Values estimated by a neural network for possibly hypothetical materials (not calculations):

With ML-r2SCAN+rVV10, we obtain for Li2Te (P63/mmc) a bulk modulus K of 27.6 GPa.

Calculations on monoclinic Ag2 Ni1 O4 Sn1 (P2/m) with ML-r2SCAN+U yield a bulk modulus K of 137 GPa.

With ML-r²SCAN, we obtain for tetragonal Mg2 Ni9 Ti2 V10 Zn2 (P4/mmm) a bulk modulus K of 144 GPa.

Calculations on triclinic Nb1 Sb2 Si1 Te14 Th10 (P1) with ML-r2SCAN+rVV10 yield a bulk modulus K of 61 GPa.

Calculations on monoclinic Bi5 Ca2 In5 (C2/m) with ML-r2SCAN+rVV10 yield a bulk modulus K of 39.4 GPa.

Calculations on Ba2RhFe (R3m) with ML-r²SCAN yield a bulk modulus K of 19.5 GPa.

Calculations on trigonal ordered Ca5As1.5Sb1.5 (P3_221) with ML-r2SCAN+rVV10 yield a bulk modulus K of 42.7 GPa.

With ML-r²SCAN, we obtain for monoclinic Ba2 Cd3 Rh2 Sc3 Sr3 (C2) a bulk modulus K of 26.9 GPa.

Calculations on Ti2Al4Si2C7 (R-3m) with ML-r²SCAN yield a bulk modulus K of 206 GPa.

With ML-r²SCAN, we obtain for tetragonal Au2 Cd1 Se4 Si1 (P-4) a bulk modulus K of 21.4 GPa.

With ML-r2SCAN+U, we obtain for orthorhombic Cd2 Mg1 O3 (Immm) a bulk modulus K of 151 GPa.

Calculations on monoclinic Al10 Hf5 Ho2 Li2 (C2) with ML-r2SCAN+rVV10 yield a bulk modulus K of 98 GPa.